{"formula": "Zn2SnSiN4", "sg": "Pc", "xc": "ML-r2SCAN+rVV10", "effective mass of electrons [m₀]": 0.241}